Estimates, from a fitted model

Columns: ML-estimated fundamental band gap [electronvolts]; ML-estimated Hill shear modulus [GPa]; ML-estimated formation enthalpy [eV/at.]
LaGa$_{0.92}$Al$_{0.08}$O$_3$ 4.61 80 -3.13
B$_{1.99}$Al$_{0.01}$O$_3$ 5.81 53 -2.67
CuCd1.5Be0.5GaSe4 1.77 25 -0.65
CoNd(SeO3)3 3.46 27 -1.59
Ba2Bi6O11 2.72 25 -1.65
K2Yb2Sb2S9 1.65 14 -1.17
Dy$_{0.5}$Cr$_{1.5}$CdSe$_4$ 1.12 25 -0.93
AgCuS$_4$ 1.32 22 -0.13